crystal  space group  system  functional  remark  result
O8Sr2Ti3  Cmmm  -  ML-DFT-r2SCAN  -  low-frequency dielectric constant 204
Nb3PbS6  P6_322  neutral V_S center, S-rich  ML-DFT-r2SCAN  -  formation enthalpy 3.47 eV
crystalline Cr3V on amorphous HfO2  -  -  ML-DFT-r2SCAN  a learned potential made the glass; this method failed a lab check  WF_eff 3.93 eV
Fe6GaO18Ti5  P1  -  ML-r2SCAN+U+rVV10  -  shear modulus μ 68 GPa